Machine-learning estimates, not calculations

ferroelectric orthorhombic HfO2, single Si atom replacing Hf adjacent to Fe on the Hf sublattice / estimated HSE06 / binding energy (positive if they attract) (Fe_Hf(0) + Si_Hf(+1) → Fe_Hf–Si_Hf(+1)): 0.39 eV